ZnThO3 in Pnma, at 300 K / ML-r2SCAN+rVV10 / frequency at which the normalised accumulated lattice thermal conductivity reaches 90% 244 cm-1
As7YO12 in I212121, at T = 300 K / ML-DFT-r2SCAN / frequency at which the normalised accumulated lattice thermal conductivity reaches 90% 157 cm-1
Li6Ca6Si3Te3S2 in Cc, at T = 300 K / ML-DFT-r2SCAN / frequency at which the normalised accumulated lattice thermal conductivity reaches 90% 114 cm-1
CaGe2O5 in Pnnm, at T = 300 K / ML-DFT-r2SCAN / frequency at which the normalised accumulated lattice thermal conductivity reaches 90% 227 cm-1